Task: estimate the ML-r2SCAN+rVV10 result for MgZn$_{2}$Cd$_{2}$Te$_{2}$Se$_{3}$ [P$\bar{1}$].
Answer: energy of formation -0.8 eV per atom

Task: estimate the ML-r2SCAN+rVV10 result for the (103) surface of Th5As4Se [Immm].
Answer: surface energy 1.1 J/m²